ML-r²SCAN+rVV10 gives monolayer InSe/TaN(110) a work of separation without relaxation of 4.00 J m-2.
ML-r²SCAN with hybrid band edges predicts that the interface between a-Dy2O3 and SiGe3 (remark: a learned potential made the glass; this method failed a lab check; 4f levels left out) has an electron injection barrier of 2.09 eV.
an ML model of a dielectric-dependent hybrid + spin-orbit coupling gives the β-(InxGa1−x)2O3 (x = 0.25)/β-Al0.5In0.25Ga1.25O3 heterojunction grown on β-Al0.75In0.5Ga0.75O3(010) (remark: this method failed a lab check) a conduction band step from β-In0.5Ga1.5O3 to β-Al0.5In0.25Ga1.25O3 of 0.65 eV.
ML-HSE06 + spin-orbit coupling predicts that the Al0.5Ga0.5As0.25Sb0.75/In0.5625Ga0.4375As0.75Sb0.25 heterojunction grown on InSb(001) (remark: this method failed a lab check) has a conduction band step from Al0.5Ga0.5As0.25Sb0.75 to In0.5625Ga0.4375As0.75Sb0.25 of -0.82 eV.
ML-r²SCAN gives Sc4S2N (Pca2_1, #29) a predicted bandgap of 0.00 eV.
ML-HSE06 gives a selenium substitutional on bromine in ordered MgBr0.5Cl1.5 (R-3m, #166) (remark: further charges may be stable) a (0/1-) level relative to the valence band maximum of 2.58 eV.
ML-r²SCAN gives a neutral titanium vacancy defect in NaTi2Te2Se (P6_3/mmc, #194) (Ti-rich limit) a defect formation enthalpy ΔH_f of 1.39 eV.
ML-r²SCAN predicts that mercury in tungsten at 400 K has a GB segregation free energy of -1.79 eV.
ML-HSE06 gives Zr on Dy's site in NaDySe2 (R-3m) (remark: further charges may be stable; 4f levels left out) a (1+/0) level relative to the valence band maximum of 2.03 eV.
ML-r²SCAN gives Al16SiAs15 (I-43m) a predicted bandgap of 0.00 eV.
ML-r²SCAN predicts that PdAuRe2O4 (P-3m1, #164) has a shear modulus μ of 84 GPa.
ML-r²SCAN predicts that a neutral scandium vacancy defect in YScCo2Ge2 (P-3m1, #164) (Sc-rich limit) has a defect formation enthalpy ΔH_f of 3.07 eV.
ML-r²SCAN+rVV10 gives a film of orthorhombic Ba2ZnBi2(110) on rhombohedral RbTmS2(0001) (remark: this method failed a lab check) a work of separation of 0.68 J m-2.
an ML model of a dielectric-dependent hybrid + spin-orbit coupling gives the KNbO3/La0.5Bi0.5Al0.25Sc0.75O3 heterojunction grown on CaTiO3(001) (remark: this method failed a lab check) a valence band step from La0.5Bi0.5Al0.25Sc0.75O3 to KNbO3 of -1.15 eV.
ML-HSE06 + spin-orbit coupling gives Si0.71875Ge0.28125/Si0.03125Ge0.96875 on Ge(110) (remark: this method failed a lab check) a valence band step from Si0.03125Ge0.96875 to Si0.71875Ge0.28125 of -0.40 eV.
ML-r²SCAN with HSE06's shift predicts that amorphous lanthanum titanium tantalum oxide (Ti/(La+Ti+Ta) = 0.35, Ta/(La+Ti+Ta) = 0.24) (remark: a learned potential made the glass; this method failed a lab check) has a predicted Tauc gap energy E_T of 4.55 eV.